Approximate values from a learned model for real and hypothetical materials (not first-principles results):

[ML-r²SCAN] YHf3N5 (Cmcm) (remark: without LO-TO splitting): highest zone-center phonon frequency = 757 cm-1